Surrogate-model predictions

Compound & Theory & Remark & Work of separation [J/m²] \\
\hline
hexagonal PtSn (10$\bar{1}$1) deposited on tetragonal TiAl (110) & ML-r2SCAN+rVV10 & - & 3.31 \\
cubic Ag (110) deposited on tetragonal AgAlS$_{2}$ (101) & ML-r2SCAN+rVV10 & this method failed a lab check: work of separation & 1.22 \\
Fm-3m Ar(111) on I41/amd TiO2(101) & ML-r2SCAN+rVV10 & - & 0.15 \\
W (100) [Im$\bar{3}$m] deposited on rhombohedral BaNiF$_{6}$ (10$\bar{1}$0) & ML-r2SCAN+rVV10 & this method failed a lab check: work of separation & 3.17 \\
cubic MgSc$_{2}$S$_{4}$ (110) deposited on cubic CaF$_{2}$ (110) & ML-r2SCAN+rVV10 & - & 0.46 \\
P21/m PbTi3O7(001) on Fm-3m Cs2TeBr6(111) & ML-r2SCAN+rVV10 & - & 0.48 \\
Cmcm ZrTe5(010) on Cmce Ga(001) & ML-r2SCAN+rVV10 & - & 0.39 \\
P6/mmm AlB2(10-12) on Pm-3m NdZn(110) & ML-r2SCAN+rVV10 & - & 2.67 \\